Estimates, from a fitted model

For each compound: ML-estimated band gap [electronvolts]; ML-estimated thermal conductivity [W/m·K]
Al<sub>0.86</sub>Mn<sub>0.14</sub>N (space group P6<sub>3</sub>mc, No. 186): 4.9 13.7
Mg0.33Mn0.67SiN2: 3.7 8.5
Mg3S2I2: 4.2 1.65
Zn<sub>0.3</sub>Ga<sub>0.82</sub>P<sub>0.7</sub>S<sub>0.18</sub>: 2.1 7.6
CsCaSb: 1.7 1.22
PdBaNd<sub>2</sub>Se<sub>5</sub>: 1.2 0.96
Bi0.45Y0.55VO4: 2.6 2.38
Rb<sub>1.88</sub>K<sub>0.12</sub>AgAsS<sub>4</sub>: 2.2 0.57
InCl<sub>0.3</sub>Br<sub>2.7</sub>: 3.8 0.87
ZnV<sub>3</sub>K<sub>3</sub>Ge<sub>3</sub>O<sub>15</sub>: 2.4 1.80
In<sub>0.53</sub>Ga<sub>0.37</sub>Al<sub>0.1</sub>As<sub>0.8</sub>N<sub>0.2</sub>: 0.75 3.53
Er<sub>2</sub>Rb<sub>2</sub>Sb<sub>2</sub>Se<sub>9</sub>: 1.4 0.68
Al<sub>0.9</sub>Ga<sub>0.1</sub>As<sub>0.43</sub>Sb<sub>0.57</sub>: 1.5 8.8
MoSn<sub>2</sub>O<sub>5</sub>: 2.3 2.99
La<sub>0.01</sub>Y<sub>1.99</sub>SO<sub>2</sub>: 4.7 8.8
K4V1.6Zn0.4S11: 1.8 1.05
ZnSc<sub>2</sub>Eu<sub>2</sub>P<sub>4</sub>: 0.65 2.86
MnLiC<sub>3</sub>O<sub>3</sub>: 3.0 3.90
TaNa<sub>7</sub>Se<sub>6</sub>: 2.3 0.82
Ho(CdTe)3: 1.0 0.85
YOCl<sub>0.5</sub>Br<sub>0.5</sub>: 5.9 3.51
Y10Te14O: 1.0 1.10
In<sub>0.8</sub>Ga<sub>0.2</sub>As<sub>0.9</sub>P<sub>0.1</sub>: 0.66 5.8
VTiKO<sub>5</sub>: 2.4 2.37